Estimated by a model fitted to DFT

When the H_i–Zr_Hf pair in monoclinic hafnium oxide is calculated with estimated HSE06, the binding energy (Zr_Hf⁰ + H_i⁻¹ -> (Zr_Hf–H_i)⁻¹, positive if bound) is 0.11 eV.